Machine-learning estimates, not calculations

[ML-estimated r2SCAN+rVV10] film of TiAl(101) on Si-terminated Mo3Si(110) (remark: this method has passed no lab check, and failed one on pairs that react): work of separation = 3.56 J m⁻²
[ML-estimated r2SCAN+rVV10] film of Al(001) on KBr(110) (remark: this method failed a lab check: a work of adhesion's change between two substrates): work of separation = 0.28 J m⁻²
[ML-estimated r2SCAN+rVV10] film of CuZn(110) on GaN(11−20) (remark: this method failed its lab check): work of separation = 1.64 J m⁻²
[ML-estimated r2SCAN+rVV10] P63/mmc MnBi(10-10) on Fm-3m ThN(111): work of separation = 1.82 J m⁻²
[ML-estimated r2SCAN+rVV10] α-GaF3(11-20)/hexagonal MoTe2(0001): work of separation = 0.33 J m⁻²
[ML-estimated r2SCAN+rVV10] rhombohedral Bi(0001)/rhombohedral RbHoS2(11-20) (remark: this method failed a lab check: work of separation): work of separation = 0.37 J m⁻²
[ML-estimated r2SCAN+rVV10] P-3m1 Ti2O(10-10) on C2/c LaNbO4(010) (remark: this method failed a lab check: work of separation): work of separation = 2.25 J m⁻²
[ML-estimated r2SCAN+rVV10] film of La(111) on β-gallia-structured Ga2O3(100) (remark: this method failed a lab check: a work of adhesion's change between two substrates): work of separation = 1.53 J m⁻²
[ML-estimated r2SCAN+rVV10] α-Ta(111)/face-centered cubic Pt(100): work of separation = 6.67 J m⁻²
[ML-estimated r2SCAN+rVV10] film of Ce(001) on ZnTiO3(10−14) (remark: this method failed a lab check: a work of adhesion's change between two substrates): work of separation = 2.29 J m⁻²
[ML-estimated r2SCAN+rVV10] cubic Ge(111)/cubic Li2Te(111): work of separation = 0.65 J m⁻²
[ML-estimated r2SCAN+rVV10] film of V(110) on MoN-terminated MoN(11−20) (remark: this method has passed no lab check, and failed one on pairs that react): work of separation = 5.26 J m⁻²
[ML-estimated r2SCAN+rVV10] orthorhombic TlAgTe(001)/rhombohedral Sb2Te2Se(0001): work of separation = 0.24 J m⁻²
[ML-estimated r2SCAN+rVV10] I4/mcm CoSn2(110) on P6322 BaAl2O4(0001) (remark: this method failed a lab check: work of separation): work of separation = 1.23 J m⁻²
[ML-estimated r2SCAN+rVV10] F-43m BAs(111)A on P3m1 CuScS2(11-20): work of separation = 1.52 J m⁻²
[ML-estimated r2SCAN+rVV10] rhombohedral Pt3Te4(0001)/cubic Ir(111): work of separation = 2.05 J m⁻²
[ML-estimated r2SCAN+rVV10] pyrite CuS2(100)/tetragonal ZnGa2Te4(100) (remark: this method failed a lab check: work of separation): work of separation = 0.28 J m⁻²
[ML-estimated r2SCAN+rVV10] P63/mmc Ru(0001) on Pbam Bi2Al4O9(010) (remark: this method failed a lab check: work of separation): work of separation = 0.69 J m⁻²
[ML-estimated r2SCAN+rVV10] P42/mnm MoO2(101) on R-3m RbTmS2(10-14) (remark: this method failed a lab check: work of separation): work of separation = 1.01 J m⁻²
[ML-estimated r2SCAN+rVV10] TiSi2(111) [Fddd]/orthorhombic YGe3(010): work of separation = 2.3 J m⁻²
[ML-estimated r2SCAN+rVV10] I4/mmm TiH2(101) on P21/c HfO2(10-1) (remark: this method failed a lab check: work of separation): work of separation = 1.35 J m⁻²
[ML-estimated r2SCAN+rVV10] D03 LaMg3(110)/tetragonal Pd4S(100): work of separation = 3.62 J m⁻²
[ML-estimated r2SCAN+rVV10] tetragonal PaAs2(001)/tetragonal MnIr(101): work of separation = 2.75 J m⁻²
[ML-estimated r2SCAN+rVV10] orthorhombic Ir2Si(010)/cubic RuAl(100): work of separation = 5.16 J m⁻²